compound; space group; method; formation energy per atom [eV per atom]
orthorhombic lutetium borate; Imma, #74; ML-PBE0; -3.14
orthorhombic LaP6N12H4; Aem2, #39; ML-r2SCAN; -0.59
rhombohedral MgHfZnSn; R-3, #148; ML-LDA; -0.17
monoclinic CaCoGa2; Pm, #6; ML-r2SCAN; -0.34